compound; theory; remark; result
Ta(100) [Im-3m]/Ti5Si3(10-11) [P63/mcm] interface, lattice match 4; ML-r²SCAN+rVV10; this method failed a lab check; W_sep 4.30 J/m^2
amorphous Ga11Te70Se19; ML-r²SCAN+rVV10; a learned potential made the glass; gravimetric density 5.43 g/cm3